Estimates, from a fitted model

For each compound: ML-estimated band gap [electron volts]; ML-estimated bulk modulus K [gigapascals]; ML-estimated Debye temperature [K]; ML-estimated ΔH_f [eV/atom]
Ba0.99Sb0.01Al0.01Te0.99: 3.01, 32.5, 167, -1.98
Cs2AgBi0.88Sb0.12Br6: 2.14, 23.7, 137, -1.25
CeHSe3O11: 3.52, 35.1, 273, -1.37
Bi3IO4: 2.30, 47.3, 190, -1.21
Na3In5As2S12: 2.47, 31.1, 224, -0.75
Ta2Ni3O8 (space group I41/a): 3.30, 185, 477, -2.23
Na3TeO4F: 4.17, 52, 375, -1.96
TmAgS2: 2.50, 65, 223, -1.52
Sr5Eu8Zn4O21: 3.21, 121, 360, -3.03
K2Mg3Sn3CdTe11: 1.16, 17.1, 143, -0.64
Sr8.007Ge2.043Bi7.949S7.2Se16.8: 0.83, 41.7, 200, -1.10
Mg3Bi1.07Sb0.93: 0.15, 42.0, 198, -0.42
Pb1.9Ba0.1FeWO6: 1.75, 109, 276, -1.77
Tl2SnCdSe4: 1.21, 24.6, 145, -0.49
Na2Zn(SiSe3)2: 2.96, 25.3, 199, -0.88
PIrS4: 1.77, 34.5, 241, -0.40
Gd2TiCuO6: 1.95, 155, 416, -3.10
CdSi0.08Ge0.92As2: 0.69, 70, 247, -0.12
Ba2RbTa3O10 (space group P4/mmm): 3.64, 95, 357, -3.16
ScNb0.98Ir0.02Pb2O6: 3.13, 119, 340, -2.48
KBaAs: 1.03, 26.0, 183, -0.94
Zn2SeO: 2.34, 93, 317, -1.27
Cs2Zn3S4: 3.98, 31.2, 226, -1.22
Sr8B5O15F: 5.99, 82, 384, -3.21